Machine-learning estimates, not calculations

{"compound": "SiC", "system": "Ni on interstitial sites [+2], 3C", "method": "ML-predicted r2SCAN", "long-range migration barrier [eV]": 2.79}